Rough figures, taken from calculations and perturbed at random.

Within the approximate DFT (r2SCAN) approximation, the migration barrier ΔE_m in all three dimensions (upper limit) for interstitial Zr (Zr_i) diffusion in YF3 (yttrium fluoride) (Pnma, no. 62, orthorhombic, q = +2, unpaired electrons: 2) (remark: If the spin changes on the way, to 0 unpaired electrons, the barrier in r2SCAN could be as low as 1.15 eV, or lower if opposite spins part; If the spin changes on the way, to 0 unpaired electrons, the barrier in HSE06 could be as low as 1.09 eV, or lower if opposite spins part) takes the value about 1.83 eV.
With approximate r²SCAN+rVV10 with HSE06 band edges, the CBM of the top layer relative to the bottom layer for Bi2Te2S/GeBi2Te4 bilayer is about -0.2 eV.
Our approximate hybrid DFT (HSE06) estimate of the E_bind (Sb_Si⁺ + Te_Si⁺ ⇌ (Sb_Si–Te_Si)²⁺, positive = bound) for Sb on Si's site next to Te on Si's site in diamond cubic Si (Fd-3m) is about 0.01 eV.
When Au migration by the interstitial mechanism in InGaZnO4 (P2/m, ordered crystalline, charge +1) (remark: r2SCAN's barrier changed by +0.31 eV from the smaller supercell to the larger, so it may not be converged in the cell's size) is treated with approximate DFT (r2SCAN), the ΔE_m ([0 1 0] direction) is 0.67 eV.
Checked the approximate DFT (r2SCAN) E(solute at interface) − E(solute in bulk Si0.75Ge0.25) for the Si0.75Ge0.25/Si(110) heterostructure with an interfacial Ge or Si atom replaced by Zn (0.6×10¹⁴ per cm²) (remark: the alloy is an ordered stand-in) and got about 0.02 eV.
For B substituting for Al or Ga at the Al0.5Ga0.5As/GaAs(001) interface (1.56×10¹⁴ per cm²), we find the approximate DFT (r2SCAN) energy of the Ga-site substitutional defect in the fourth atomic layer on the GaAs side, relative to the primary interface site to be 0.0 eV.
Applied to AlAs on GaAs(001) with Cl incorporated interstitially at the interface (1.56×10¹⁴ per cm²), approximate DFT (r2SCAN) gives the E(solute at interface) − E(solute in bulk AlAs) as about -0.02 eV.
The change in electron Schottky barrier height obtained with approximate HSE06 + SOC for substitutional B on Si site 1 (1 Ge and 3 Si neighbors) in layer 2 of the a-Ti0.50(Si,Ge)0.50/Si0.5Ge0.5 interface (sample 13) is about 0.1 eV.
For vacancy-mediated N diffusion on the O sublattice in ZnO (zinc oxide) (P63mc, no. 186, wurtzite, q = +1), we find the approximate DFT (r2SCAN) highest saddle-point energy for solute jumps to be 1.81 eV.
Next is the Zr–Y complex (Zr_Al–Y_Al) in sapphire (alumina), where approximate PBE0 puts the transition level ε(+/0) measured from the VBM at 6.64 eV.
Here the E_bind (neutral pair from neutral constituents, positive = bound) for the H–vacancy complex (H_i–V_Sr) in tetragonal strontium titanate (remark: sensitive to the host's soft mode; the perfect host can distort, which the reference lacks; the host may rearrange around v_Sr(0)) is given by approximate hybrid DFT (HSE06) as about 3.60 eV.
Using approximate hybrid DFT (HSE06), we find that the E_bind (neutral pair from neutral constituents, positive = bound) for the Si–Ge complex (Si_i–Ge_Si) in diamond cubic silicon (Fd-3m, no. 227) is about 0.21 eV.
We report the approximate hybrid DFT (HSE06) E_bind (neutral pair from neutral constituents, positive = bound) for P on Si's site next to interstitial C in 4H-SiC (P63mc) as about 2.15 eV.
For the highest saddle-point energy for solute jumps of vacancy-mediated Ta diffusion on the Ge sublattice in GeO2 (germanium dioxide) (P42/mnm, no. 136, rutile, q = -3), approximate DFT (r2SCAN) yields 3.54 eV.
Going by approximate r²SCAN+rVV10 with HSE06 band edges, the VBM of the film relative to the substrate for the CaZn2As2(0001)/BeSe(110) heterojunction should be 1.83 eV.
Applied to Li as an interstitial at the interface of Ge on Si(110) (1.59×10¹⁴ per cm²), approximate DFT (r2SCAN) gives the impurity energy in bulk germanium relative to bulk silicon as -0.07 eV.
